ML estimates for materials that may not exist (not simulated directly).

[ML-r2SCAN meta-GGA] Ga2GeSn9 [P4/mmm]: B_0 = 49 GPa
[ML-r²SCAN+rVV10] Hg4Te5Zn [R3m]: B_0 = 44 GPa